Estimates, from a fitted model

Columns: ML-estimated linear expansion coefficient [10⁻⁶/K]; ML-estimated bulk modulus [GPa]; ML-estimated shear modulus μ [GPa]; ML-estimated modulus of elasticity [gigapascals]
GaReO4 = 5.6, 232, 103, 270
LuSClO3 [No. 62] = 13.7, 43.3, 19.5, 51
F = 44.1, 4.01, 3.52, 9
Zr2TeC = 9.4, 143, 81, 200
ScTePd = 15.1, 86, 29.6, 80
Zn0.7Cu1.3 = 18.8, 124, 41.6, 110
Li2MgCd2Ge2 = 22.4, 51, 27.7, 68
Rh6S = 8.8, 240, 97, 250
HfTe = 9.5, 107, 63, 160
Lu1.89Sm0.11O3 = 8.0, 155, 73, 190
Cr4KBiO14 = 16.1, 33.4, 16.2, 41
EuMgCrPO8 = 6.9, 87, 41.2, 110
Co4SiC4 = 9.0, 224, 100, 260
NaNbAs2 = 19.9, 46.7, 23.9, 60
NaHWO4 = 23.3, 37.2, 19.7, 50
Rb5(PO4)Te = 28.7, 22.0, 9.7, 25